Learned estimates of DFT results (not calculations).

tetragonal PbClF(001) grown on tetragonal MnPt(001) / ML-r²SCAN+rVV10 (remark: this method failed a lab check) / work of separation 1.02 J/m^2
cubic NiSi2(110) grown on orthorhombic OsAs2(101) / ML-r²SCAN+rVV10 (remark: this method failed a lab check) / work of separation 2.36 J/m^2
orthorhombic SrCaSn(001) grown on orthorhombic ZrO2(210) / ML-r²SCAN+rVV10 (remark: this method failed a lab check) / work of separation 1.37 J/m^2
rhombohedral KLaTe2(10-11) grown on trigonal ZrS2(0001) / ML-r²SCAN+rVV10 (remark: this method failed a lab check) / work of separation 0.25 J/m^2
Cmce CoGe2(111) on R-3c Ga2O3(0001) / ML-r²SCAN+rVV10 (remark: this method failed a lab check) / work of separation 1.11 J/m^2
tetragonal PbBrF(001) grown on cubic ZrO2(111) / ML-r²SCAN+rVV10 (remark: this method failed a lab check) / work of separation 0.35 J/m^2
hexagonal ZnS(10-10) [4H polytype] grown on cubic Th(111) / ML-r²SCAN+rVV10 (remark: this method failed a lab check) / work of separation 1.93 J/m^2
orthorhombic Fe3C(010) grown on hexagonal WC(10-10) / ML-r²SCAN+rVV10 (remark: this method failed a lab check) / work of separation 5.12 J/m^2